tetragonal TaAs(001) on a cubic HfO2(110) substrate by ML-r²SCAN+rVV10 with HSE06 band edges (remark: this method failed a lab check) → electron Schottky barrier 1.11 eV
orthorhombic Zr2YF11 [Ibam] by ML-DFT-r2SCAN → shear modulus 49 GPa
orthorhombic Au15Ir2Sc12Y6Tb [Cmmm] by ML-vdW-DF3-opt2 → ΔE_f -0.82 eV per atom
rhombohedral AlGaAg2O4 [R-3m], 300 K by ML-DFT-r2SCAN → monoisotopic lattice thermal conductivity 28.6 W/(m·K)
4H-SiC(0001)–ZrPd3 interface by ML-r²SCAN with HSE06 band edges (remark: this method failed a lab check) → electron Schottky barrier 1.58 eV
monoclinic PtYCe [P2_1/m] by ML-DFT-r2SCAN → unscreened plasma frequency 2.31 eV
triclinic Bi3V4Rb9S18 [P1] by ML-DFT-r2SCAN (remark: without LO-TO splitting) → highest-frequency Γ mode without LO–TO splitting 503 cm^-1
Si0.6P0.4O2.2/1L-MoSe2 stack by ML-r²SCAN with hybrid band edges (remark: a learned potential made the glass; this method failed a lab check) → electron injection barrier 2.41 eV